# Surrogate-model predictions for materials that may not exist

| formula | functional | remark | work of interfacial separation per unit area [J/m2] |
|---|---|---|---|
| TiAl(101) on IrO2(110) (rutile structure) | ML-r2SCAN+rVV10 | this method failed a lab check | 4.93 |
| Bi(0001) on top of BaO(001) (rock salt type) | ML-r2SCAN+rVV10 | this method failed a lab check | 0.40 |